Neural-network predictions for known or invented materials

We ran ML-DFT-r2SCAN on a-Zr21.9La15Al3.6O35.1N24.4 (remark: a learned potential made the glass) and found that its static dielectric constant is 26.

When a-GeSiTe (atomic ratio Ge:Si:Te = 37:40:23) is calculated with ML-DFT-r2SCAN (remark: a learned potential made the glass), the static dielectric constant is 19.

We ran ML-DFT-r2SCAN on a-Zr19.7Si8.3Ti5.3O66.7 (remark: a learned potential made the glass) and found that its static dielectric constant is 17.

We ran ML-DFT-r2SCAN on a-In28.2Ga9.9Ti1.6O60.3 (remark: a learned potential made the glass) and found that its static dielectric constant is 16.